Learned estimates of DFT results for known or invented materials (not simulated directly).

[ML-r²SCAN] glassy Pb0.5Al0.41Ba0.09O1.21 (remark: a learned potential made the glass): zero-frequency dielectric constant = 15
[ML-r²SCAN] glassy zirconium hafnium oxynitride (Hf/(Zr+Hf) = 0.32, N/(N+O) = 0.6) (remark: a learned potential made the glass): zero-frequency dielectric constant = 29
[ML-r²SCAN] glassy Ti0.36Zr0.34La0.25Y0.05O1.85 (remark: a learned potential made the glass): zero-frequency dielectric constant = 25
[ML-r²SCAN] amorphous Mg51Ir34Sr15 oxynitride with 51% N (remark: a learned potential made the glass): zero-frequency dielectric constant = 15
[ML-r²SCAN] glassy Hf0.82Al0.12Si0.06O1.94 (remark: a learned potential made the glass): zero-frequency dielectric constant = 17
[ML-r²SCAN] amorphous Al78Zr22 oxynitride with 50% N (remark: a learned potential made the glass): zero-frequency dielectric constant = 14
[ML-r²SCAN] glassy Se0.46Sb0.27S0.27 (remark: a learned potential made the glass): zero-frequency dielectric constant = 19
[ML-r²SCAN] amorphous Si91Hf9 oxynitride with 25% N (remark: a learned potential made the glass): zero-frequency dielectric constant = 5.7
[ML-r²SCAN] glassy Ge0.63Ca0.37O1.63 (remark: a learned potential made the glass): zero-frequency dielectric constant = 10
[ML-r²SCAN] melt-quenched amorphous Ta0.83In0.17 (remark: a learned potential made the glass): zero-frequency dielectric constant = 19
[ML-r²SCAN] amorphous Si53Mg39La8 oxynitride with 45% N (remark: a learned potential made the glass): zero-frequency dielectric constant = 11
[ML-r²SCAN] amorphous Ni52La38Si10 oxide (remark: a learned potential made the glass): zero-frequency dielectric constant = 18
[ML-r²SCAN] 48.7ZnO–19.7Ga2O3–11.8In2O3–19.7GeO2 glass (mol%) (remark: a learned potential made the glass): zero-frequency dielectric constant = 12
[ML-r²SCAN] amorphous Sb11Ti14S75 (remark: a learned potential made the glass): zero-frequency dielectric constant = 13
[ML-r²SCAN] glassy Ga0.84Ca0.16O1.42 (remark: a learned potential made the glass): zero-frequency dielectric constant = 11
[ML-r²SCAN] glassy Hf0.57Ti0.26Nb0.17O2.08 (remark: a learned potential made the glass): zero-frequency dielectric constant = 22
[ML-r²SCAN] glassy aluminum silicon oxynitride (Si/(Al+Si) = 0.43, N/(N+O) = 0.25) (remark: a learned potential made the glass): zero-frequency dielectric constant = 8
[ML-r²SCAN] amorphous P52Ca25B23 oxide (remark: a learned potential made the glass): zero-frequency dielectric constant = 6.1
[ML-r²SCAN] glassy Nb0.89Hf0.11O2.45 (remark: a learned potential made the glass): zero-frequency dielectric constant = 23
[ML-r²SCAN] glassy Zr0.87Si0.08Ga0.05O1.97 (remark: a learned potential made the glass): zero-frequency dielectric constant = 21
[ML-r²SCAN] glassy phosphorus strontium silicon oxynitride (Sr/(P+Sr+Si) = 0.17, Si/(P+Sr+Si) = 0.16, N/(N+O) = 0.22) (remark: a learned potential made the glass): zero-frequency dielectric constant = 6.5
[ML-r²SCAN] glassy lanthanum yttrium germanium oxynitride (Y/(La+Y+Ge) = 0.12, Ge/(La+Y+Ge) = 0.11, N/(N+O) = 0.08) (remark: a learned potential made the glass): zero-frequency dielectric constant = 24
[ML-r²SCAN] glassy S0.43Ge0.3Sb0.27 (remark: a learned potential made the glass): zero-frequency dielectric constant = 21
[ML-r²SCAN] glassy Ge0.97Y0.03O1.99 (remark: a learned potential made the glass): zero-frequency dielectric constant = 6.1